Calculated results with some random noise added

{"formula": "4H-SiC", "case": "Al replacing a Si atom next to Mg substituting for Si", "xc": "approximate HSE06", "E(-2/-3) − E_VBM [eV]": 1.89}
{"formula": "diamond cubic Si", "case": "B-on-Si substitution in the first coordination shell of a single Si interstitial", "xc": "approximate HSE06", "E(+1/-1) − E_VBM [eV]": 1.18}
{"formula": "zinc-blende GaP", "case": "nitrogen replacing a phosphorus atom paired with a missing gallium atom", "xc": "approximate HSE06", "remark": "N_P–v_Ga(+1) can rearrange into a lower defect; the host may rearrange around N_P–v_Ga(+1); N_P–v_Ga can rearrange into a lower defect; at or just beyond a band edge in HSE06", "transition level above valence band (+1/0) [eV]": 0.12}
{"formula": "HfZrO4", "sg": "Pc", "case": "W on the Hf site beside a Sr atom occupying a Hf site, an ordered alloy", "xc": "approximate HSE06", "remark": "some electrons of Sr_Hf–W_Hf(-5) may be the host's own; Sr_Hf–W_Hf(-5) may not be converged; some electrons of Sr_Hf–W_Hf(-6) may be the host's own; Sr_Hf–W_Hf(-6) may not be converged", "transition level above valence band (-5/-6) [eV]": 5.58}
{"formula": "diamond", "case": "nearest-neighbor pair of a C vacancy and Al substituting for C", "xc": "approximate HSE06", "-1/-2 level, VBM-referenced [eV]": 2.49}
{"formula": "wurtzite ZnO", "case": "S substituting for O beside Na at a Zn site", "xc": "approximate HSE06", "+3/+1 thermodynamic level (from VBM) [eV]": 0.79}
{"formula": "monoclinic HfO2", "case": "Sc on Hf's site next to Sr on Hf's site", "xc": "approximate HSE06", "remark": "the host may rearrange around Sc_Hf–Sr_Hf(0); the host may rearrange around Sc_Hf–Sr_Hf(-1)", "(0/-1) level measured from the valence band maximum [eV]": 1.65}
{"formula": "zinc-blende SiGe", "case": "Ga on Si's site next to Ga on Si's site, an ordered alloy", "xc": "approximate HSE06", "ε(0/-1) − E_V [eV]": -0.03}
{"formula": "wurtzite AlN", "sg": "P63mc", "case": "nearest-neighbor pair of the N vacancy and a Hf atom occupying an Al site", "xc": "approximate HSE06", "remark": "Hf_Al–v_N(+4) may not be converged; at or just beyond a band edge in HSE06", "+4/+3 ionization level above the VBM [eV]": -0.26}
{"formula": "Cu2O", "sg": "Pn-3m", "case": "vacant oxygen site beside a Zn_Cu substitution", "xc": "approximate HSE06", "+1/0 level relative to the VBM [eV]": 1.53}
{"formula": "c-BN", "case": "vacancy on the N site beside Be at a B site", "xc": "approximate HSE06", "ε(0/-1) above the valence band maximum [eV]": 5.49}
{"formula": "β-Si3N4", "case": "O atom at an interstitial site beside C on the N site", "xc": "approximate HSE06", "+1/0 ionization level above the VBM [eV]": 1.22}